Crystal & Space group & Functional & Remark & Result \\
\hline
monoclinic GaLiMgSe3 & No. 6 & ML-r2SCAN meta-GGA & - & predicted bandgap energy 1.92 eV \\
monoclinic Ge12O36PdSn5 & No. 5 & ML-DD-r2SCANH with spin-orbit coupling & - & predicted bandgap energy 4.27 eV \\
monoclinic BaGeSe2 & No. 15 & ML-r2SCAN+rVV10 & without LO-TO splitting & highest optical phonon frequency at Γ 218 cm^-1 \\
junction between SiSn (Sn content 3.125%) and Sn on a (001) Si0.5Ge0.5 substrate & - & ML-HSE06 + spin-orbit coupling & this method failed a lab check & barrier height for holes going from the first layer to the second layer -0.85 eV \\
monoclinic Ir3Rh5Ru2Sr10 & No. 12 & ML-r2SCAN+rVV10 & - & predicted bandgap energy 0.00 eV \\
La in Mo at 750 K & - & ML-r2SCAN meta-GGA & - & grain-boundary segregation free energy ΔG_seg -2.14 eV \\
orthorhombic LuMn3 & No. 59 & ML-r2SCAN meta-GGA & - & predicted bandgap energy 0.00 eV \\
tetragonal Ag27Au6Cu6Rh4 & No. 119 & ML-r2SCAN meta-GGA & - & predicted bandgap energy 0.00 eV \\
GaAs0.6875P0.3125/Al0.5Ga0.5P on In0.125Ga0.875P(110) & - & ML-HSE06 + spin-orbit coupling & this method failed a lab check & barrier height for holes going from the first layer to the second layer 0.79 eV \\
film of hexagonal MoTe2(0001) on KF(100) & - & ML-r2SCAN+rVV10 & this method failed a lab check & W_sep 0.22 J/m^2 \\
non-crystalline Ti22.6Si11.6O60.5N5.3 & - & ML-HSE06 hybrid DFT & a learned potential made the glass & predicted bandgap energy with band tails included 3.52 eV \\
tetragonal NaNi2P2 & No. 139 & ML-r2SCAN meta-GGA & - & bulk elastic modulus 90 GPa \\